KFePb2S4 (I-42m), Fe on Pb's site / ML-DD-RSH-CAM (remark: further charges may be stable) / (−1/0) defect level above the top of the valence band: 1.87 eV
BaGaSiH (P3m1), Ga on the Si site ($\mathrm{Ga_{Si}}$) / ML-r²SCAN with HSE06 band edges (remark: further charges may be stable) / (−1/0) defect level above the top of the valence band: 0.39 eV
MgGa$_{2}$GeN$_{4}$ (I-42m), Al-on-Ge substitution ($\mathrm{Al_{Ge}}$) / ML-HSE06 (remark: further charges may be stable) / (−1/0) defect level above the top of the valence band: 0.50 eV
GaY2N3 (Cc), N vacancy / ML-DD-RSH-CAM (remark: further charges may be stable) / (−1/0) defect level above the top of the valence band: 2.98 eV
LiPrS$_{2}$ (P2$_{1}$/c), N-on-S substitution ($\mathrm{N_{S}}$) / ML-r²SCAN with HSE06 band edges (remark: further charges may be stable; 4f levels left out) / (−1/0) defect level above the top of the valence band: 0.76 eV
Sn8Te3Se2S3 (Pm), N on Se's site / ML-r²SCAN+rVV10 with HSE06 band edges (remark: further charges may be stable) / (−1/0) defect level above the top of the valence band: 0.00 eV
LiTaO$_{2}$ (R3m), missing O atom ($\mathrm{v_{O}}$) / ML-r²SCAN with HSE06 band edges (remark: further charges may be stable) / (−1/0) defect level above the top of the valence band: 1.92 eV
Zr3SiO8 (I-42m), C on Zr's site / ML-r²SCAN with HSE06 band edges (remark: further charges may be stable) / (−1/0) defect level above the top of the valence band: 4.06 eV
Zn$_{2}$Ge$_{3}$O$_{8}$ (P4$_{3}$32), missing Ge atom ($\mathrm{v_{Ge}}$) / ML-HSE06 (remark: further charges may be stable) / (−1/0) defect level above the top of the valence band: 2.23 eV
As$_{6}$H$_{6}$Se$_{3}$O$_{10}$ (P-1), missing H atom ($\mathrm{v_{H}}$) / ML-r²SCAN+rVV10 with HSE06 band edges (remark: further charges may be stable) / (−1/0) defect level above the top of the valence band: 1.73 eV
ordered Cd$_{0.75}$Mg$_{0.25}$O (Pmn2$_{1}$), missing Mg atom ($\mathrm{v_{Mg}}$) / ML-HSE06 (remark: further charges may be stable) / (−1/0) defect level above the top of the valence band: 1.28 eV
CsC$_{3}$O$_{4}$N$_{3}$ (C2/m), missing N atom ($\mathrm{v_{N}}$) / ML-r²SCAN with HSE06 band edges (remark: further charges may be stable) / (−1/0) defect level above the top of the valence band: 1.43 eV
BeZn3Se4 (I-42m), Se vacancy / ML-r²SCAN with HSE06 band edges (remark: further charges may be stable) / (−1/0) defect level above the top of the valence band: 2.42 eV
Gd$_{4}$Si$_{2}$O$_{7}$Se$_{3}$ (I4$_{1}$/amd), missing Gd atom ($\mathrm{v_{Gd}}$) / ML-r²SCAN with HSE06 band edges (remark: further charges may be stable) / (−1/0) defect level above the top of the valence band: 0.38 eV
GeSeTe (P2$_{1}$/c), missing Ge atom ($\mathrm{v_{Ge}}$) / ML-HSE06 (remark: further charges may be stable) / (−1/0) defect level above the top of the valence band: 0.98 eV
Sr2YAlS5 (Cmc21), Sn on Al's site / ML-r²SCAN+rVV10 with HSE06 band edges (remark: further charges may be stable) / (−1/0) defect level above the top of the valence band: 1.98 eV
Sr2Si3O8 (P21/c), Se on O's site / ML-r²SCAN with HSE06 band edges (remark: further charges may be stable) / (−1/0) defect level above the top of the valence band: 5.66 eV
RhAsSe (P2$_{1}$3), F-on-Se substitution ($\mathrm{F_{Se}}$) / ML-HSE06 (remark: further charges may be stable) / (−1/0) defect level above the top of the valence band: 1.30 eV
Sc4In3RhS12 (C2/m), In vacancy / ML-r²SCAN (remark: further charges may be stable) / (−1/0) defect level above the top of the valence band: 0.53 eV
La$_{2}$O$_{3}$ (lanthanum sesquioxide) (Ia-3), Se-on-O substitution ($\mathrm{Se_{O}}$) / ML-DD-RSH-CAM (remark: further charges may be stable) / (−1/0) defect level above the top of the valence band: 5.41 eV
ordered In$_{2.5}$Ga$_{2.5}$Cu$_{3}$Ag$_{2}$Te$_{10}$ (P-1), missing Cu atom ($\mathrm{v_{Cu}}$) / ML-DD-RSH-CAM (remark: further charges may be stable) / (−1/0) defect level above the top of the valence band: 0.02 eV
P$_{2}$Se$_{3}$ (diphosphorus triselenide) (C2/m), N-on-P substitution ($\mathrm{N_{P}}$) / ML-r²SCAN+rVV10 with HSE06 band edges (remark: further charges may be stable) / (−1/0) defect level above the top of the valence band: 0.71 eV
MgSiSbP (Cc), Ga-on-Si substitution ($\mathrm{Ga_{Si}}$) / ML-HSE06 (remark: further charges may be stable) / (−1/0) defect level above the top of the valence band: 0.06 eV
Ba$_{3}$Sc$_{2}$As$_{4}$ (C2/c), Ba on the Sc site ($\mathrm{Ba_{Sc}}$) / ML-HSE06 (remark: further charges may be stable) / (−1/0) defect level above the top of the valence band: 0.39 eV
BaLaAuSeS$_{2}$ (Cmcm), K-on-Ba substitution ($\mathrm{K_{Ba}}$) / ML-HSE06 (remark: further charges may be stable) / (−1/0) defect level above the top of the valence band: 0.05 eV
PdTh2Se4 (Fdd2), Pd on Se's site / ML-r²SCAN+rVV10 with HSE06 band edges (remark: further charges may be stable) / (−1/0) defect level above the top of the valence band: 0.84 eV
Lu$_{2}$Sn$_{2}$O$_{7}$ (lutetium stannate) (Fd-3m), Al-on-Sn substitution ($\mathrm{Al_{Sn}}$) / ML-r²SCAN with HSE06 band edges (remark: further charges may be stable) / (−1/0) defect level above the top of the valence band: 0.96 eV
BaLa$_{2}$MnS$_{5}$ (I4/mcm), K-on-Ba substitution ($\mathrm{K_{Ba}}$) / ML-r²SCAN+rVV10 with HSE06 band edges (remark: further charges may be stable) / (−1/0) defect level above the top of the valence band: 0.27 eV
CuSCN (cuprous thiocyanate) (R3m), P-on-S substitution ($\mathrm{P_{S}}$) / ML-DD-RSH-CAM (remark: further charges may be stable) / (−1/0) defect level above the top of the valence band: 2.09 eV
ordered Ge$_{0.5}$Si$_{0.5}$ (F-43m), Al-on-Si substitution ($\mathrm{Al_{Si}}$) / ML-HSE06 (remark: further charges may be stable) / (−1/0) defect level above the top of the valence band: 0.04 eV
La$_{2}$(CN$_{2}$)$_{3}$ (C2/m), interstitial N ($\mathrm{N_{i}}$) / ML-HSE06 (remark: further charges may be stable) / (−1/0) defect level above the top of the valence band: 2.02 eV
FrAgO (I4/mmm), I on O's site / ML-HSE06 (remark: further charges may be stable) / (−1/0) defect level above the top of the valence band: 2.22 eV